* fcc Ni (100) on top of orthorhombic BiInO3 (100): ML-r²SCAN+rVV10 minimum atom–atom distance between film and substrate 1.90 Å
* Fm-3m Al(100) on P63/mmc MnSb(10-10): ML-r²SCAN+rVV10 minimum atom–atom distance between film and substrate 2.63 Å
* rock-salt ThP (100) on top of tetragonal Nb3B2 (110), coincidence cell 2: ML-r²SCAN+rVV10 minimum atom–atom distance between film and substrate 2.46 Å
* tetragonal Ir3Si (001) on top of cubic YN (100): ML-r²SCAN+rVV10 minimum atom–atom distance between film and substrate 2.01 Å